C21H17ClFAs3O2 [P1] by ML-r2SCAN+rVV10 shifted to the HSE06 gap => reciprocal dispersive power 20.0
SrPb7 [Fm-3m] by ML-r2SCAN => total magnetic moment per atom 0.000 Bohr magnetons per atom
Pt4GaCa2Sb [P42/mcm] by ML-r2SCAN => visible light transmittance of a 10 nm film 30.1 %
NaLi2C20 [P-6m2] by ML-r2SCAN => v_m 6.97 km s⁻¹
NdEuO3 [Pnma] by ML-r2SCAN+U (remark: 4f moments left out) => logarithmic volume derivative of the magnetic moment 0.07
KCoPtS4 [Imma] by ML-r2SCAN shifted to the HSE06 gap => photon energy at which the direct absorption coefficient reaches 1 μm⁻¹ 2.27 eV
Au2MgSiSe4 [I-42m], at 300 kelvin by ML-r2SCAN+rVV10 => coherences' conductivity κ_C as a percentage of total lattice thermal conductivity 23.3
Ca2CdSbAs [Cmc21] by ML-r2SCAN+rVV10 and r2SCAN => elastic constant C13 28 GPa
Ta4AlFeNiPd2 [R3m] by ML-r2SCAN => total DOS at the Fermi energy calculated with SOC 0.629 per eV per atom
SrAl2Sn2 [P4/mbm] by ML-r2SCAN => v_m 1.97 km s⁻¹
Ba5Al4Ga6O20 [P1] by ML-r2SCAN + SOC => conduction-band spin-splitting coefficient α 0.0614 eV Å
Eu6AcO12 [R-3] by ML-r2SCAN => J_s 1.416 T
AgZn2InS4 [I-42m] by ML-r2SCAN shifted to the HSE06 gap => limiting efficiency of a 0.5-micrometre-thick solar cell based on the direct absorption spectrum 17.2 %
La2HgPd18Pt3 [C2/m] by ML-r2SCAN => E_coh 4.46 eV/atom
Ca4Y2Cr3Ga9 [P-3m1] by ML-r2SCAN => density ρ 5.04 g/cc
SrTi8NbCo26AsO5 [I4mm] by ML-r2SCAN => density ρ 7.48 g/cc